amorphous La49Al28As23 oxynitride with 20% N by an ML model of a learned potential => ρ<sub>mass</sub> 5.1 g/cm3
PtCo2O6 (P-31m), (11-22) surface by an ML model of the study of adsorption in HSE06+D4 (starting from r2SCAN's structures) => ΔE<sub>ads</sub> of S (HSE06-D4) -0.3 eV
barium oxide (Ba<sub>2</sub>O) (R-3m, no. 166), (01-12) surface by ML-RPBE => RPBE adsorption energy of OOH 1.6 eV
Pd<sub>2</sub>Zn<sub>6</sub>Al intermetallic (C2/m, no. 12) by ML-r2SCAN => bulk modulus B 121 GPa
a-GeSiSbSeS (atomic ratio Ge:Si:Sb:Se:S = 11:9:27:30:23) by an ML model of a learned potential => ρ<sub>mass</sub> 4.1 g/cm3
strontium calcium tin selenide (Sr<sub>2</sub>CaSn<sub>3</sub>Se<sub>6</sub>) (P-1, no. 2) by ML-DD-RSH-CAM with spin-orbit coupling => estimated band gap E<sub>g</sub> 1.5 eV
cesium copper aluminum selenide (CsCuAl<sub>2</sub>Se<sub>4</sub>) (Ima2, no. 46) by ML-r2SCAN+rVV10 => average electron effective mass 0.3 m_e
Cs2CaH4 (I4/mmm) by ML-HSE06 => high-frequency relative permittivity 2.9
NiAl(110)/GaPO<sub>4</sub>(01−12) by ML-r2SCAN+rVV10 with HSE06 band edges => Schottky barrier height for electrons 2.3 eV
strontium nickel silicide (Sr<sub>2</sub>NiSi<sub>3</sub>) (Pnma, no. 62) by ML-PBEsol => rigidity modulus 38 GPa
amorphous In49Ga40Si11 oxide by ML-r2SCAN+rVV10 (remark: a learned potential made the glass) => mass density ρ<sub>m</sub> 5.8 g/cm3
CsKGeS<sub>2</sub> (P-1, no. 2) by ML-HSE06 => high-frequency relative permittivity 3.8
a-Si<sub>12.7</sub>Sn<sub>12.3</sub>Ga<sub>5.8</sub>Ge<sub>3.4</sub>O<sub>65.7</sub> by ML-r2SCAN+rVV10 (remark: a learned potential made the glass) => elastic modulus 81 GPa
Ir(111)/NaTaO<sub>3</sub>(120) by ML-r2SCAN+rVV10 with HSE06 band edges => Schottky barrier height for electrons 0.9 eV
Zr3Pt2Se4S6 (P-1), Zr vacancy, in the growth that favours it most by ML-r2SCAN+rVV10 with HSE06 band edges (remark: further charges may be stable) => defect formation energy at mid-gap 2.7 eV
Fe<sub>5</sub>Sc<sub>6</sub> intermetallic (I4/mmm, no. 139) by ML-r2SCAN => formation energy 0.0 eV atom⁻¹
Re(0001) on NaCl(110) (rock salt structure) by ML-r2SCAN+rVV10 with HSE06 band edges => Schottky barrier height for electrons 2.5 eV
a-GeSiTeSe (atomic ratio Ge:Si:Te:Se = 3:10:70:17) by ML-r2SCAN+D3 (remark: a learned potential made the glass) => formation energy E<sub>f</sub> 0.0 eV atom⁻¹
amorphous SiO<sub>2</sub>/HfO<sub>2</sub> interface modified by an oxide layer of 50 at.% W and 50 at.% Tm on a cation basis by ML-r2SCAN (remark: a learned potential made the glass; this method failed a lab check; the HfO2 is largely crystalline) => gate threshold voltage shift -0.10 V
rhodium oxide (Rh<sub>2</sub>O<sub>3</sub>) (C2/m, no. 12), (100) surface by ML-r2SCAN => *H<sub>2</sub>O adsorption energy ΔE from r2SCAN -1.1 eV
yttrium tantalum titanium carbide (YTa<sub>6</sub>Ti<sub>2</sub>C<sub>8</sub>) (P-1, no. 2) by ML-r2SCAN => estimated band gap E<sub>g</sub> 0.0 eV
SmAlGa3Co4 (I4/m) by ML-r2SCAN => plasma frequency ω<sub>p</sub> 2.4 eV
K<sub>6</sub>Ga<sub>3</sub>Pd<sub>10</sub>Pt<sub>5</sub> intermetallic (Pmma, no. 51) by ML-r2SCAN+rVV10 => formation energy -0.3 eV atom⁻¹
a-Y<sub>0.8</sub>Si<sub>0.2</sub>O<sub>1.6</sub> deposited on 4H-SiC by ML-r2SCAN with hybrid band edges (remark: a learned potential made the glass; this method failed a lab check) => conduction-band offset ΔE<sub>c</sub> (barrier for electrons) 0.7 eV
CsB<sub>4</sub>O<sub>6</sub> (Pbam, no. 55), oxygen-on-boron antisite by ML-r2SCAN+rVV10 with HSE06 band edges (remark: further charges may be stable) => ε(+1/0) − E<sub>v</sub> 1.2 eV
Pnma SrRuO3(010) on I-42d CuInS2(110) by ML-r2SCAN+rVV10 with HSE06 band edges (remark: this method failed a lab check) => Schottky barrier height for electrons 0.3 eV
Au (Fm-3m), dilute Cu solute by ML-r2SCAN => solution energy referenced to the solute's elemental chemical potential 0.0 eV
magnesium scandium chromium oxide (MgSc<sub>8</sub>Cr<sub>7</sub>O<sub>24</sub>) (P2, no. 3) by ML-HSE06 => estimated band gap E<sub>g</sub> 2.4 eV
MgTeO<sub>4</sub> (Cmcm, no. 63), magnesium interstitial by ML-r2SCAN with HSE06 band edges (remark: further charges may be stable) => ε(+1/0) − E<sub>v</sub> 3.1 eV
CuAlGeSiP4 (I-4), (211) surface by ML-r2SCAN => surface energy 1.1 J/m²
Nb<sub>3</sub>Ga contact to GaN(000-1) by ML-r2SCAN with HSE06 band edges (remark: this method failed a lab check) => Schottky barrier height for electrons 0.8 eV
CsLiPbO3 (Cmcm), (110) surface by ML-r2SCAN+rVV10 => surface energy 0.5 J/m²